Predictions of a model fitted to DFT for real and hypothetical materials.

Calculations on CsLi2Sb (space group Pmmn) with ML-r²SCAN yield a high-frequency dielectric constant of 5.8.
With ML-r2SCAN+rVV10 on a learned potential's paths, we obtain for V(H) migration in hexagonal AcHSe (space group P63/mmc, hexagonal) (ion charge: 1, path: the easiest) a migration barrier of 1.1 eV.
Calculations on the Pd interstitial in monoclinic aluminum molybdenum oxide (Al8MoO14) (space group C2/m, monoclinic) with ML-r2SCAN with HSE06 band edges (remark: further charges may be stable) yield a donor level (+1/0) above Ev of 1.8 eV.
With ML-r²SCAN, we obtain for the (041) surface of AgAuZn3 (space group Cmcm) a work function of 4.4 eV.
With ML-r2SCAN+rVV10 with HSE06 band edges, we obtain for Co(0001) on NaTaO3(010) (orthorhombic perovskite structure) a Schottky barrier to the conduction band of 0.4 eV.
With ML-r²SCAN, we obtain for the (010) surface of Li2AlO(BO3) (space group P21/c) an E_ads(O) from r2SCAN of 2.7 eV.
Calculations on tetragonal mercury zinc hafnium arsenide (HgZn4Hf5As10) (space group I-4, tetragonal) with ML-r2SCANh (remark: without LO-TO splitting) yield a highest Γ-point phonon frequency of 249 cm⁻¹.
With ML-r2SCAN+rVV10 with HSE06 band edges, we obtain for a missing Bi atom in tetragonal silver zinc bismuth sulfide (AgZn2BiS4) (space group I-42m, tetragonal) (remark: further charges may be stable) a donor level (+1/0) above Ev of 0.5 eV.
Calculations on triclinic gadolinium pyrogermanate (space group P-1, triclinic) with ML-r2SCAN and HSE06 yield a high-frequency dielectric constant of 3.5.
Calculations on a Ru3Y/amorphous ZrO2 stack, interfacial oxygen 2 nm⁻² with ML-r²SCAN (remark: a learned potential made the glass; this method failed a lab check) yield an EWF of 3.9 eV.
With ML-r2SCAN+U, we obtain for an orthorhombic bismuth antimonate(131) slab (space group Cmmm, orthorhombic) (from the bulk band edges) a VBM depth below vacuum of 6.4 eV.
Calculations on the (031) surface of TiRh2 (space group Immm) with ML-r²SCAN yield an E_surf of 2.2 J/m^2.
With ML-r2SCAN+U+rVV10, we obtain for the (114) surface of Cs2NiGaO4 (space group I-4) (from the bulk band edges) a VBM depth below vacuum of 4.4 eV.
Calculations on crystalline Zr3IrN4 on amorphous ZrO2 with ML-r²SCAN (remark: a learned potential made the glass) yield a work of separation W_sep without relaxation of 2.7 J/m^2.
With ML-r2SCAN with HSE06 band edges, we obtain for a La-on-Sr substitution in double perovskite Sr2InNbO6 (space group P21/c, monoclinic) (under the most favorable growth conditions for the defect) (remark: further charges may be stable) a defect formation energy at mid-gap of -0.8 eV.
With ML-r²SCAN, we obtain for an AlCr/amorphous ZrO2 stack (remark: a learned potential made the glass; this method failed a lab check) an EWF of 3.7 eV.